Approximate values: calculated results with some random noise added.

The conduction band offset of Ga2O3 with respect to Y2GeO5 that approximate r2SCAN+rVV10 with HSE06 band edges assigns to C2/m Ga2O3(100) on C2/c Y2GeO5(10-1) is -2.0 eV.
For H in an interstitial position next to Ge replacing Y in bixbyite yttria (remark: some electrons of Ge_Y–H_i(-4) may be the host's own), the approximate HSE06 metastable (4-/3-) defect level above the top of the valence band is about 5.51 eV.
For Ta replacing Hf next to La replacing Hf in monoclinic ordered Hf0.5Zr0.5O2 (Pc, #7, ordered alloy), the pairing energy (neutral pair from neutral constituents, positive if bound) expected from approximate HSE06 is about 4.07 eV.
In the approximate HSE06 description of Sc on Al's site next to interstitial H in wurtzite AlN (P63mc), the metastable donor ionization energy (0/1+) is about 0.85 eV.
The predicted metastable (1+/2+) defect level above the top of the valence band for P replacing N next to Mg replacing Ga in hexagonal gallium(III) nitride (remark: Mg_Ga–P_N can rearrange into a lower defect), using approximate HSE06, is about 0.4 eV.
Turning to a vacancy on the C sublattice next to P replacing Si in 3C-silicon carbide, the approximate HSE06 pairing energy (neutral pair from neutral constituents, positive if bound) amounts to about 1.4 eV.
We consider a vertical In2Se3-tet/PtSTe heterostructure of monolayers (remark: this method failed a lab check: barrier for holes), for which the approximate r2SCAN+rVV10 with HSE06 band edges valence band offset of PtSTe with respect to In2Se3-tet is 0.83 eV.
Within approximate r2SCAN (Ansatz, on VASP's structure), the segregation energy relative to the bulk for the gallium dopant replacing silicon at film site 8, next to 7 Ti and 2 Si atoms, in sample 15 of an amorphous Ti0.50Si0.50 contact to silicon comes to about -0.25 eV.
We report the approximate HSE06 pairing energy ((P_Ge–Si_Ge) (q = -1) from P_Ge (q = -1) + Si_Ge (q = 0), positive if bound) for Si replacing Ge next to P replacing Ge in α-quartz germania (P3_121, #152) (remark: P_Ge–Si_Ge(-1) has rearranged away from the named sites; the host may rearrange around P_Ge–Si_Ge(-1); the host may rearrange around P_Ge(-1)) as -0.14 eV.
